At the ML-r²SCANh level, monoclinic Hg2Si3O8 (space group C2/m) (remark: without LO-TO splitting) shows a highest zone-center phonon of 907 cm⁻¹.

At the ML-r²SCAN+U level, a (10-10)-oriented surface of rhombohedral Pb3PuO6 (space group R-3) (from the bulk band edges) shows an ionization energy of 5.06 eV.